We used a machine-learned model to estimate what the named method would give for every value below; these are not calculations or measurements. Some random noise has been added.

What does ML-r2SCAN give for the segregation energy (energy change on moving the dopant from inside the semiconductor to its most stable interface site) of an interstitial S atom at the buried interface of ZrSi2-covered Ge(111) (remark: an idealized interface)? -2.18 eV.
This section concerns the Cu(111)/MoO2(100) (tugarinovite structure) interface after the addition of F at an areal density of 6.1 nm^-2 (remark: not checked against measurements), whose interfacial work of separation (both surfaces relaxed, impurity retained by the one that binds it more strongly) in ML-r2SCAN is 0.7 J/m².
With exchange and correlation described by ML-r2SCAN, the solute segregation energy (energy with the dopant at its preferred interface site less that with it in the semiconductor) for the Pt/Si(110) interface with interstitial vanadium (remark: an idealized interface) is about -1.69 eV.
Modelling the Os(0001)/GeO2(110) (rutile structure) stack with N at 0.17 monolayer coverage between the layers (remark: not checked against measurements) with ML-r2SCAN, one finds that the interfacial work of separation (both surfaces relaxed, impurity retained by the one that binds it more strongly) is 0.69 J/m2.
The ML-r2SCAN data give the impurity-modified work of separation for the Pt(111)/SiO2(101) (α-cristobalite structure) interface after the addition of an amount of O equivalent to 1/3 ML (remark: not checked against measurements) as 0.1 J/m2.
We report the ML-HSE06 binding energy (cost of moving the two defects far apart, all species neutral) for one Au atom in an interstitial position and O at an interstitial site side by side in germanium as 0.82 eV.
The ML-HSE06 number for the pair stabilization energy (energy saved by combining two neutral defects into a neutral complex) of an interstitial Ag atom adjacent to Sb on the S sublattice in ZnS is 3.09 eV.
[ML-r2SCAN] The segregation energy for TaRh3 on Si(001) with Zn at an interstitial site at the interface (remark: an idealized interface) is -2.0 eV.
Going by ML-r2SCAN, the relaxed work of separation (cost per unit area of detaching the film, with the impurity on the more favourable face) for PtSi(011) (MnP structure) covered first with 0.42 ML of S and then with TiN(001) (remark: not checked against measurements) should be 0.9 J/m2.
ML-HSE06 pair binding energy (neutral charge states, negative if unbound) for the product of the Ru adatom falling into the S vacancy in monolayer WS2: about 3.1 eV.
ML-HSE06 | a defect pair in zinc-blende GaAs with Bi on the As sublattice next to a single Li interstitial | binding energy (neutral pair relative to its separate neutral parts, positive if bound) | 0.0 eV
The ML-r2SCAN data give the relaxed work of separation (impurity left on the energetically preferred surface) for In(101) on aluminium diboride-type MgB2(10-11) with F at 1.14 monolayer coverage between them (remark: not checked against measurements) as 0.1 J/m2.
